{"compound": "Sb18H12As2", "space_group": "P2_1/c", "method": "ML-r2SCAN+rVV10", "mean electron mass [m_e]": 0.36}
{"compound": "Ni2Zn2Ru", "space_group": "P1", "method": "ML-r²SCAN", "estimated band gap [eV]": 0.00}
{"compound": "AuAl2 (111)/1L-Bi2Te3 contact", "method": "ML-r2SCAN+rVV10", "unrelaxed work of separation [J/m²]": 0.73}
{"compound": "Pm-3m HoMg(100) on Fm-3m SrO(100)", "method": "ML-r2SCAN+rVV10 with HSE06 band edges", "remark": "this method failed a lab check; 4f levels left out", "electron barrier [eV]": 0.22}
{"compound": "Li2IrF6", "space_group": "P42/mnm", "method": "ML-HSE", "estimated band gap [eV]": 2.20}
{"compound": "ScIr on top of CdSe (10-10)", "method": "ML-r²SCAN", "interface energy [J/m²]": 0.00}
{"compound": "Ir3Au–a-HfSiO4 interface", "method": "ML-r²SCAN", "remark": "a learned potential made the glass; this method failed a lab check", "effective work function [eV]": 5.05}
{"compound": "Ba4Li3InPd5", "space_group": "P-3m1", "method": "ML-r²SCAN", "estimated band gap [eV]": 0.00}